Machine-learning estimates:

| Compound | Symmetry | Theory | Predicted electronic band gap [eV] |
|---|---|---|---|
| Na₂Cd₃S₆ | P1, triclinic | ML-hybrid DFT (HSE06) | 2.27 |